Estimates, from a fitted model

For each compound: ML-estimated enthalpy of formation from the elements [eV/atom]; ML-estimated Debye temperature θ_D [K]
intermetallic TaTi2 is -0.02 200
Nd4CI2O7 is -3.01 260
RbCaBr3 (rubidium calcium bromide) is -2.29 160
W2O is -0.60 340
Yb2Si is -0.59 200
Pm-3m HfAl1.11Zn1.89 is -0.41 380
TlCu is 0.09 160
KTm3Rh3NO12 is -2.21 380
Ba4H5N3 is -0.71 230
Y5Se3 (yttrium selenide) is -1.56 260
Li2TbPS5 is -1.39 310
RbSe (rubidium selenide) is -1.09 150
Sr3Fe2WO9 (strontium iron tungsten oxide) is -2.62 430
GaBr is -0.72 170
CoClO is -1.01 290
I4/mmm Pd7Pt is -0.02 270
MnH2SeO5 is -1.24 330
Ba5Bi6PbO16 (barium bismuth lead oxide) is -1.94 240
intermetallic HfAl1.5Zn1.5 is -0.44 390
Cs4MnBr6 (cesium manganese bromide) (R-3c, No. 167) is -1.89 120
Mn2BeFe4O9 (manganese beryllium iron oxide) is -1.95 540
TbHSe is -1.59 330
intermetallic La2Ir17 is -0.18 290
SrSc2Cu2SeO5 is -2.52 370
SrLa2I2Cl6 is -2.54 200
CeGeO4 is -2.84 440
Hg3O0.1S1.9F2 is -0.91 150
Li2HgP4S12 is -0.50 210
Ni3O5 (nickel oxide) is -0.97 500
intermetallic TmIr3 is -0.61 220
Y6As2S is -1.33 280
K2TeHBr7 is -0.97 130